A machine-learned model estimated all of the following values to approximate the stated functional; they are not calculations or measurements. Some random noise has been added.

Based on surrogate HSE06, the neutral-pair binding energy for the 1NN complex of substitutional Si on the O site with N at a site normally held by O in cuprite Cu2O is estimated at -0.8 eV.
For the minimum segregation energy (interface minus semiconductor interior, at the most favourable site) of the Bi_Si substitutional defect at an interface site in the Lu (hcp)/Si(110) stack (remark: an idealized interface), surrogate r2SCAN yields -1.6 eV.
The neutral-pair binding energy for the nearest-neighbour configuration of interstitial H and an interstitial Ru atom in Al2O3 (C2/m), according to surrogate HSE06, is 2.1 eV.
Applied to the Ru(0001)/In2O3(0001) (corundum structure) junction incorporating Mn at 3/4 monolayer coverage (remark: this method failed a lab check: a work of adhesion's change between two substrates), surrogate r2SCAN+rVV10 gives the work of separation (relaxed, with the impurity staying on whichever surface gives the lower energy) as 4.11 J/m2.
The surrogate r2SCAN+rVV10 result for the work of separation (relaxed, with the impurity staying on whichever surface gives the lower energy) of the interface between Cr(110) and anti-CdI2-type Ta2C(01-12) containing 7.4e14 H atoms per square centimetre (remark: this method has passed no lab check, and failed one on pairs that react) is 3.2 J/m2.
Within surrogate HSE06, the pairing energy (isolated neutral defects minus neutral pair, positive if bound) for Ag occupying one Ga site next to N substituting for P in zinc-blende GaP comes to 0.6 eV.
For one Li atom in place of a host Ge atom and the Ca_Ge substitutional defect on neighbouring sites in SiGe (remark: all defects neutral), the defect-defect binding energy expected from surrogate HSE06 is 2.9 eV.
For the first-neighbour pair formed by Ru at an interstitial site and the Ru interstitial in bulk 2H-MoS2, we find the surrogate HSE06 pair binding strength (energy by which the neutral pair lies below its separate neutral constituents) to be 1.20 eV.
Next is In on a host lattice site at the interface of SiGe(001) with an overlayer of ScGe (CrB type) (remark: an idealized interface), where surrogate r2SCAN puts the minimum segregation energy (interface minus semiconductor interior, at the most favourable site) at -1.50 eV.
For a substitutional P atom at the buried interface of YGa6-covered Si(001) (remark: an idealized interface), the dopant segregation energy (best interface site relative to the semiconductor interior, negative if the interface is preferred) at the surrogate r2SCAN level of theory is -1.10 eV.
The impurity-modified work of separation obtained with surrogate r2SCAN for TiAl(101)/anti-rutile-type Ti2N(101) with C impurities at 6.2e14 cm⁻² between film and substrate (remark: not checked against measurements) is 3.48 J/m².
